# Machine-learning estimates for known or invented materials (not calculations)

With ML-r2SCAN meta-GGA, we obtain for a stack with a mixed oxide of tin (50%) and strontium (50%) between amorphous SiO2 and amorphous HfO2 (remark: a learned potential made the glass; this method failed a lab check; the HfO2 is largely crystalline) a threshold shift of -0.634 V. With ML-r2SCAN meta-GGA, we obtain for an amorphous SiO2–HfO2 dielectric stack whose phosphorus oxide interlayer contains 10.9×10¹⁴ cations per square centimetre (remark: a learned potential made the glass; this method failed a lab check; the HfO2 is largely crystalline) a threshold shift of -0.478 V. With ML-r2SCAN meta-GGA, we obtain for amorphous SiO2/HfO2 with an oxide layer of 50% Al and 50% Bi (remark: a learned potential made the glass; this method failed a lab check; the HfO2 is largely crystalline) a threshold shift of -0.355 V. With ML-r2SCAN meta-GGA, we obtain for a stack with a mixed oxide of gallium (75%) and germanium (25%) between amorphous SiO2 and amorphous HfO2 (remark: a learned potential made the glass; this method failed a lab check; the HfO2 is largely crystalline) a threshold shift of 0.111 V. With ML-r2SCAN meta-GGA, we obtain for the amorphous SiO2/HfO2 interface with 10.9×10¹⁴ cations per cm² (50% Ca, 50% Ti) added as an oxide layer (remark: a learned potential made the glass; this method failed a lab check; the HfO2 is largely crystalline) a threshold shift of -0.442 V. Calculations on the amorphous SiO2/HfO2 interface with 10.9×10¹⁴ cations per cm² (50% Mg, 50% Po) added as an oxide layer with ML-r2SCAN meta-GGA (remark: a learned potential made the glass; this method failed a lab check; the HfO2 is largely crystalline) yield a threshold shift of -0.691 V. Calculations on a stack with a mixed oxide of magnesium (75%) and yttrium (25%) between amorphous SiO2 and amorphous HfO2 with ML-r2SCAN meta-GGA (remark: a learned potential made the glass; this method failed a lab check; the HfO2 is largely crystalline) yield a threshold shift of -0.366 V. With ML-r2SCAN meta-GGA, we obtain for a stack with a mixed oxide of tantalum (75%) and lanthanum (25%) between amorphous SiO2 and amorphous HfO2 (remark: a learned potential made the glass; this method failed a lab check; the HfO2 is largely crystalline) a threshold shift of -0.264 V. With ML-r2SCAN meta-GGA, we obtain for a stack with a mixed oxide of tantalum (75%) and vanadium (25%) between amorphous SiO2 and amorphous HfO2 (remark: a learned potential made the glass; this method failed a lab check; the HfO2 is largely crystalline) a threshold shift of -0.285 V. Calculations on a stack with a mixed oxide of promethium (75%) and lanthanum (25%) between amorphous SiO2 and amorphous HfO2 with ML-r2SCAN meta-GGA (remark: a learned potential made the glass; this method failed a lab check; the HfO2 is largely crystalline) yield a threshold shift of -0.580 V. With ML-r2SCAN meta-GGA, we obtain for a stack with a mixed oxide of germanium (75%) and vanadium (25%) between amorphous SiO2 and amorphous HfO2 (remark: a learned potential made the glass; this method failed a lab check; the HfO2 is largely crystalline) a threshold shift of -0.131 V. Calculations on the a-SiO2/tungsten oxide/a-HfO2 heterostructure with ML-r2SCAN meta-GGA (remark: a learned potential made the glass; this method failed a lab check; the HfO2 is largely crystalline) yield a threshold shift of -0.222 V. With ML-r2SCAN meta-GGA, we obtain for a stack with a mixed oxide of beryllium (75%) and vanadium (25%) between amorphous SiO2 and amorphous HfO2 (remark: a learned potential made the glass; this method failed a lab check; the HfO2 is largely crystalline) a threshold shift of 0.089 V. Calculations on a stack with a mixed oxide of germanium (75%) and nitrogen (25%) between amorphous SiO2 and amorphous HfO2 with ML-r2SCAN meta-GGA (remark: a learned potential made the glass; this method failed a lab check; the HfO2 is largely crystalline) yield a threshold shift of -0.277 V. Calculations on a stack with a mixed oxide of dysprosium (75%) and rubidium (25%) between amorphous SiO2 and amorphous HfO2 with ML-r2SCAN meta-GGA (remark: a learned potential made the glass; this method failed a lab check; the HfO2 is largely crystalline) yield a threshold shift of -0.798 V. With ML-r2SCAN meta-GGA, we obtain for a stack with a mixed oxide of calcium (75%) and titanium (25%) between amorphous SiO2 and amorphous HfO2 (remark: a learned potential made the glass; this method failed a lab check; the HfO2 is largely crystalline) a threshold shift of -0.660 V. With ML-r2SCAN meta-GGA, we obtain for a stack with a mixed oxide of lanthanum (75%) and scandium (25%) between amorphous SiO2 and amorphous HfO2 (remark: a learned potential made the glass; this method failed a lab check; the HfO2 is largely crystalline) a threshold shift of -0.540 V. Calculations on a stack with a mixed oxide of vanadium (75%) and germanium (25%) between amorphous SiO2 and amorphous HfO2 with ML-r2SCAN meta-GGA (remark: a learned potential made the glass; this method failed a lab check; the HfO2 is largely crystalline) yield a threshold shift of -0.189 V. Calculations on amorphous SiO2/HfO2 with an oxide layer of 75% Li and 25% P with ML-r2SCAN meta-GGA (remark: a learned potential made the glass; this method failed a lab check; the HfO2 is largely crystalline) yield a threshold shift of -0.783 V. Calculations on an amorphous SiO2–HfO2 dielectric stack whose cesium oxide interlayer contains 3.6×10¹⁴ cations per square centimetre with ML-r2SCAN meta-GGA (remark: a learned potential made the glass; this method failed a lab check; the HfO2 is largely crystalline) yield a threshold shift of -2.185 V. Calculations on a stack with a mixed oxide of boron (50%) and bismuth (50%) between amorphous SiO2 and amorphous HfO2 with ML-r2SCAN meta-GGA (remark: a learned potential made the glass; this method failed a lab check; the HfO2 is largely crystalline) yield a threshold shift of -0.603 V. With ML-r2SCAN meta-GGA, we obtain for the amorphous SiO2/HfO2 interface with 3.6×10¹⁴ cations per cm² (50% Be, 50% Ce) added as an oxide layer (remark: a learned potential made the glass; this method failed a lab check; the HfO2 is largely crystalline) a threshold shift of -0.318 V. With ML-r2SCAN meta-GGA, we obtain for amorphous SiO2/HfO2 with an oxide layer of 50% In and 50% Na (remark: a learned potential made the glass; this method failed a lab check; the HfO2 is largely crystalline) a threshold shift of -0.976 V. Calculations on a stack with a mixed oxide of sodium (75%) and strontium (25%) between amorphous SiO2 and amorphous HfO2 with ML-r2SCAN meta-GGA (remark: a learned potential made the glass; this method failed a lab check; the HfO2 is largely crystalline) yield a threshold shift of -1.528 V.